# Values estimated by a neural network for known or invented materials (not first-principles results)

ML-DD-RSH-CAM run on tetragonal CaClF in P4/nmm, #129, lithium atom occupying a calcium lattice site (LiCa) (remark: further charges may be stable) finished: transition level ε(-/0) measured from the VBM = 2.31 eV
ML-r2SCAN with HSE06 band edges run on monoclinic ScGa3N4 in Cm, #8, carbon atom occupying a nitrogen lattice site (CN) (remark: further charges may be stable) finished: transition level ε(-/0) measured from the VBM = 1.17 eV
ML-DD-RSH-CAM run on monoclinic KV3Mo2O14 in Cm, #8, oxygen vacancy (Vac_O) (remark: further charges may be stable) finished: transition level ε(-/0) measured from the VBM = 3.86 eV
ML-DFT-HSE06 run on orthorhombic RbAgSe4 in P2_12_12_1, #19, nitrogen atom occupying a selenium lattice site (NSe) (remark: further charges may be stable) finished: transition level ε(-/0) measured from the VBM = 1.14 eV
ML-DFT-HSE06 run on monoclinic LiInSnGeN4 in Pc, #7, nitrogen vacancy (VN) (remark: further charges may be stable) finished: transition level ε(-/0) measured from the VBM = 2.37 eV
ML-DFT-HSE06 run on monoclinic Ac2AsS2 in C2/m, #12, phosphorus atom occupying a sulfur lattice site (PS) (remark: further charges may be stable) finished: transition level ε(-/0) measured from the VBM = 0.25 eV
ML-r2SCAN with HSE06 band edges run on Mg2V2O7 in C2/m, Si on V's site (remark: further charges may be stable) finished: transition level ε(-/0) measured from the VBM = 1.35 eV
ML-r2SCAN with HSE06 band edges run on Al2AsS4 in P4/nnc, interstitial As (remark: further charges may be stable) finished: transition level ε(-/0) measured from the VBM = 1.90 eV
ML-r2SCAN with HSE06 band edges run on Rb6O2Se in P31m, Se vacancy (remark: further charges may be stable) finished: transition level ε(-/0) measured from the VBM = 2.61 eV
ML-r2SCAN with HSE06 band edges run on orthorhombic KMn4Be3Si2As8 in Immm, #71, zinc atom occupying a manganese lattice site (ZnMn) (remark: further charges may be stable) finished: transition level ε(-/0) measured from the VBM = 0.48 eV
ML-DFT-HSE06 run on monoclinic SiS2 in P2_1/c, #14, aluminum atom occupying a silicon lattice site (AlSi) (remark: further charges may be stable) finished: transition level ε(-/0) measured from the VBM = 0.76 eV
ML-r2SCAN with HSE06 band edges run on triclinic Ag10Si4O13 in P-1, #2, silver vacancy (VAg) (remark: further charges may be stable) finished: transition level ε(-/0) measured from the VBM = 0.73 eV
ML-DFT-HSE06 run on orthorhombic Sr3AlAs3 in Cmce, #64, lithium atom occupying a strontium lattice site (LiSr) (remark: further charges may be stable) finished: transition level ε(-/0) measured from the VBM = 0.19 eV
ML-DFT-HSE06 run on orthorhombic CsSnBr3 in Pnma, #62, selenium atom occupying a bromine lattice site (SeBr) (remark: further charges may be stable) finished: transition level ε(-/0) measured from the VBM = 0.32 eV
ML-DFT-HSE06 run on K2ThRe2N6 in C2/m, N on Re's site (remark: further charges may be stable) finished: transition level ε(-/0) measured from the VBM = 1.90 eV
ML-DFT-HSE06 run on monoclinic NaPbB5O9 in P2_1/c, #14, bismuth atom occupying a lead lattice site (BiPb) (remark: further charges may be stable) finished: transition level ε(-/0) measured from the VBM = 4.79 eV
ML-r2SCAN with HSE06 band edges run on tetragonal AgCuHgSiSe4 in I-4, #82, silver-on-mercury antisite defect (AgHg) (remark: further charges may be stable) finished: transition level ε(-/0) measured from the VBM = 0.03 eV
ML-DD-RSH-CAM run on cubic Ga4As3P in P-43m, #215, magnesium atom occupying a gallium lattice site (MgGa) (remark: further charges may be stable) finished: transition level ε(-/0) measured from the VBM = 0.02 eV
ML-r2SCAN with HSE06 band edges run on monoclinic ZnAs2, carbon atom occupying an arsenic lattice site (CAs) (remark: further charges may be stable) finished: transition level ε(-/0) measured from the VBM = 0.04 eV
ML-DFT-HSE06 run on rhombohedral BaMg3(CO3)4 in R32, #155, oxygen vacancy (VO) (remark: further charges may be stable) finished: transition level ε(-/0) measured from the VBM = 5.63 eV
ML-r2SCAN+rVV10 with HSE06 band edges run on orthorhombic BaLaAuSSe2 in Cmcm, #63, barium vacancy (VBa) (remark: further charges may be stable) finished: transition level ε(-/0) measured from the VBM = 0.15 eV
ML-r2SCAN with HSE06 band edges run on tetragonal Sr2TeF2 in I4/mmm, #139, sulfur atom occupying a fluorine lattice site (SF) (remark: further charges may be stable) finished: transition level ε(-/0) measured from the VBM = 0.30 eV
ML-DD-RSH-CAM run on orthorhombic Mg2GeO4 in Imma, #74, lithium atom occupying a magnesium lattice site (LiMg) (remark: further charges may be stable) finished: transition level ε(-/0) measured from the VBM = 2.67 eV
ML-DFT-HSE06 run on Cu6NbVTe8 in P-42m, Bi on Te's site (remark: further charges may be stable) finished: transition level ε(-/0) measured from the VBM = 0.27 eV
ML-DD-RSH-CAM run on orthorhombic Li2PdO2 in Immm, #71, interstitial hydrogen atom (H_i) (remark: further charges may be stable) finished: transition level ε(-/0) measured from the VBM = 3.50 eV
ML-DFT-HSE06 run on orthorhombic Li3SbS3 in Pna2_1, #33, nitrogen atom occupying a sulfur lattice site (NS) (remark: further charges may be stable) finished: transition level ε(-/0) measured from the VBM = 0.95 eV
ML-DFT-HSE06 run on orthorhombic ScInTe3 in Cmc2_1, #36, cobalt atom occupying an indium lattice site (CoIn) (remark: further charges may be stable) finished: transition level ε(-/0) measured from the VBM = 0.00 eV
ML-DD-RSH-CAM run on Si5O(NbO4)6 in R-3, O vacancy (remark: further charges may be stable) finished: transition level ε(-/0) measured from the VBM = 5.42 eV
ML-r2SCAN with HSE06 band edges run on rhombohedral Bi6SeO12 in R-3, #148, tin atom occupying a bismuth lattice site (SnBi) (remark: further charges may be stable) finished: transition level ε(-/0) measured from the VBM = 2.12 eV
ML-DFT-HSE06 run on CdTi4(AsO4)6 in P21/c, Ti on As's site (remark: further charges may be stable) finished: transition level ε(-/0) measured from the VBM = 1.12 eV
ML-DD-RSH-CAM run on monoclinic Mg2Zn4CdCuP8 in P2_1/c, #14, phosphorus vacancy (VP) (remark: further charges may be stable) finished: transition level ε(-/0) measured from the VBM = 0.84 eV
ML-DD-RSH-CAM run on monoclinic Ca7Mg2N6 in C2/m, #12, antimony atom occupying a magnesium lattice site (SbMg) (remark: further charges may be stable) finished: transition level ε(-/0) measured from the VBM = 2.50 eV